Rough figures, taken from calculations and perturbed at random

According to approximate HSE06, Al on Hf's site next to N on O's site in HfZrO4 [Pc] (an ordered alloy) (remark: the host may rearrange around Al_Hf–N_O(+6); Al_Hf–N_O(+6) may not be converged; the host may rearrange around Al_Hf(+1); the host may rearrange around N_O(+5); N_O(+5) may not be converged) has a complex binding energy for total charge +6 of 3.45 eV.